Estimated by a model fitted to DFT

At the ML-r2SCAN+rVV10 level, cubic CoGa(110) with a hexagonal Tm(0001) overlayer shows a W_sep of 3.5 J/m^2.
At the ML-r2SCAN+rVV10 level, Fd-3m LaPt2(111) on Fd-3m YRh2(111) shows a W_sep of 3.9 J/m^2.
At the ML-r2SCAN+rVV10 level, Cmcm BaPd(010) on Pm-3m NbO(100) shows a W_sep of 1.1 J/m^2.
At the ML-r2SCAN+rVV10 level, tetragonal Mo2B(211) with an α-V3S(101) overlayer shows a W_sep of 4.5 J/m^2.
According to ML-r2SCAN+rVV10, Pm-3m YbPd(111) on Immm RbO(001) (remark: this method failed a lab check: work of separation) has a W_sep of 0.4 J/m^2.
At the ML-r2SCAN+rVV10 level, Pm-3m LaB6(111) on Fd-3m MgAl2O4(111) (remark: this method failed a lab check: work of separation) shows a W_sep of 1.8 J/m^2.
According to ML-r2SCAN+rVV10, hexagonal NdGa2(10-11) with an orthorhombic VB(001) overlayer has a W_sep of 3.5 J/m^2.
At the ML-r2SCAN+rVV10 level, tetragonal MnIr(110) with a tetragonal NbP(001) overlayer shows a W_sep of 4.3 J/m^2.
According to ML-r2SCAN+rVV10, hexagonal CdS(11-20) with an antiperovskite Ti3AlN(110) overlayer (remark: this method failed a lab check: work of separation) has a W_sep of 2.7 J/m^2.
According to ML-r2SCAN+rVV10, Pm-3m HfRu(100) on P63mc PbI2(0001) [4H polytype] (remark: this method failed a lab check: work of separation) has a W_sep of 1.2 J/m^2.
At the ML-r2SCAN+rVV10 level, cubic Ba2MgWO6(111) with a Heusler Co2MnGe(110) overlayer (remark: this method failed a lab check: work of separation) shows a W_sep of 1.2 J/m^2.
According to ML-r2SCAN+rVV10, monoclinic InTaO4(010) with an orthorhombic Ca2Ge(001) overlayer has a W_sep of 1.8 J/m^2.